Calculated results with some random noise added

wurtzite gallium(III) nitride (P6<sub>3</sub>mc, no. 186), nearest-neighbor Cd<sub>Ga</sub>–Si<sub>Ga</sub> pair | approximate HSE06 | (+/0) defect level above the top of the valence band -0.3 eV
boron nitride (F-43m, no. 216), nearest-neighbor C<sub>B</sub>–O<sub>N</sub> pair | approximate HSE06 | pair binding energy (energy released on pairing) for C<sub>B</sub>[-] + O<sub>N</sub>[0] -> (C<sub>B</sub>–O<sub>N</sub>)[-] 2.4 eV
alpha-germanium, nearest-neighbor v<sub>Ge</sub>–Li<sub>i</sub> pair | approximate HSE06 (remark: the atom fills the vacancy) | pair binding energy (energy released on pairing) for v<sub>Ge</sub>[4-] + Li<sub>i</sub>[+] -> (v<sub>Ge</sub>–Li<sub>i</sub>)[3-] 1.38 eV
rutile titania (P4<sub>2</sub>/mnm, no. 136), nearest-neighbor Al<sub>Ti</sub>–v<sub>O</sub> pair | approximate HSE06 (remark: sensitive to the host's soft mode) | pair binding energy (energy released on pairing) for E<sub>F</sub> at midgap -0.15 eV
β-gallium(III) oxide (C2/m, no. 12), interstitial Mo (Mo<sub>i</sub>) diffusion, 2+ charge state, unpaired electrons: 2 | approximate r2SCAN (remark: In r2SCAN a form with the displaced host atom further from the guest, or the host further rearranged, lies up to 0.3 eV below the lowest compact form) | E<sub>m</sub> along [0 1 0] 1.48 eV
SiC (F-43m), B migration by the vacancy mechanism, 3C, on Si's site, paired with a vacancy of Si, charge 0, unpaired electrons: 1 | approximate r2SCAN | 3D migration barrier 6.73 eV
ordered Hf<sub>0.5</sub>Zr<sub>0.5</sub>O<sub>2</sub> (Pc, no. 7), nearest-neighbor Al<sub>Hf</sub>–C<sub>O</sub> pair, ordered mixed crystal | approximate HSE06 | pair binding energy (energy released on pairing) for Al<sub>Hf</sub>[-] + C<sub>O</sub>[2-] -> (Al<sub>Hf</sub>–C<sub>O</sub>)[3-] -0.53 eV
θ-aluminum oxide (C2/m, no. 12), interstitial Cu (Cu<sub>i</sub>) diffusion, 1+ charge state | approximate HSE06 | E<sub>m</sub> along [0 1 0] 0.31 eV